A fitted model's guesses for real and hypothetical materials:

We ran ML-r²SCAN on LiFe<sub>8</sub>Al<sub>7</sub> intermetallic [R-3] and found that its minimum plasma energy ħω_p is 2.2 eV.
When Ni<sub>7</sub>Ga<sub>3</sub> intermetallic [Cm] is calculated with ML-r²SCAN, the minimum plasma energy ħω_p is 2.6 eV.
When Sr<sub>2</sub>Al<sub>2</sub>In<sub>9</sub>Ir<sub>2</sub> intermetallic [R3] is calculated with ML-r²SCAN, the minimum plasma energy ħω_p is 2.8 eV.
When Y<sub>3</sub>HfFe<sub>8</sub> intermetallic [R3m] is calculated with ML-r²SCAN, the minimum plasma energy ħω_p is 2.6 eV.
We ran ML-r²SCAN on Al<sub>2</sub>Au<sub>3</sub>Ga<sub>9</sub>Ni<sub>6</sub>Pt<sub>3</sub>Ta [P3m1] and found that its minimum plasma energy ħω_p is 2.3 eV.
When Ir8PtGe2 [C2/m] is calculated with ML-r²SCAN, the minimum plasma energy ħω_p is 2.6 eV.
When SrIr<sub>9</sub>Bi<sub>2</sub> intermetallic [R-3m] is calculated with ML-r²SCAN, the minimum plasma energy ħω_p is 2.4 eV.
We ran ML-r²SCAN on lanthanum scandium arsenide (La<sub>3</sub>ScAs<sub>4</sub>) [Cmmm] and found that its minimum plasma energy ħω_p is 0.7 eV.
When Co<sub>5</sub>NiAl<sub>6</sub> intermetallic [Cmmm] is calculated with ML-r²SCAN, the minimum plasma energy ħω_p is 3.5 eV.
We ran ML-r²SCAN on Sc4CoSn3 [P4/mmm] and found that its minimum plasma energy ħω_p is 2.2 eV.
We ran ML-r²SCAN on Tb2Mg4RhCu [Amm2] and found that its minimum plasma energy ħω_p is 2.6 eV.
When Co<sub>5</sub>PdMg<sub>6</sub> intermetallic [Immm] is calculated with ML-r²SCAN, the minimum plasma energy ħω_p is 3.2 eV.
When LaMnZn<sub>8</sub>Co<sub>3</sub> intermetallic [P3m1] is calculated with ML-r²SCAN, the minimum plasma energy ħω_p is 2.2 eV.
We ran ML-r²SCAN on Zr<sub>4</sub>Mn<sub>4</sub>CoCu<sub>3</sub> intermetallic [P-3m1] and found that its minimum plasma energy ħω_p is 1.8 eV.
We ran ML-r²SCAN on LaMg<sub>4</sub>Pd<sub>2</sub> intermetallic [P4<sub>2</sub>/mnm] and found that its minimum plasma energy ħω_p is 3.6 eV.
We ran ML-r²SCAN on B<sub>4</sub>Mg<sub>5</sub>Zn [P4/mmm] and found that its minimum plasma energy ħω_p is 3.9 eV.